Estimates for ideal, clean interfaces

cubic LiBr(100) on top of defect chalcopyrite ZnIn2Se4(100) by estimated r²SCAN+rVV10 -> work of separation 0.1 J/m2
Immm Nb3B4(001) on Pmn21 Cu3PSe4(110) by estimated r²SCAN+rVV10 (remark: this method failed a lab check: work of separation) -> work of separation 2.6 J/m2
hexagonal LaGa2(0001) on top of hexagonal SrAgP(0001) by estimated r²SCAN+rVV10 (remark: this method failed a lab check: work of separation) -> work of separation 2 J/m2
rock-salt NdSb(100) on top of cubic MgTe2(100) by estimated r²SCAN+rVV10 (remark: this method failed a lab check: work of separation) -> work of separation 0.6 J/m2
tetragonal ZnSnP2(100) on top of orthorhombic SrSnO3(010) by estimated r²SCAN+rVV10 -> work of separation 1 J/m2
TiN(001) on VC(110) (rock salt structure) by estimated r²SCAN+rVV10 (remark: this method has passed no lab check, and failed one on pairs that react) -> work of separation 2.7 J/m2
hexagonal AcCl3(10-10) on top of rhombohedral RbTmO2(10-14) by estimated r²SCAN+rVV10 -> work of separation 0.6 J/m2
cubic HfC(100) on top of tetragonal MoSi2(001) by estimated r²SCAN+rVV10 -> work of separation 4.1 J/m2